According to ML-r²SCAN, the Sb–Cu exchange defect in Sb2Cu12P7 (space group P-6) (charge: 0) has a formation energy of a close antisite pair of 1.7 eV.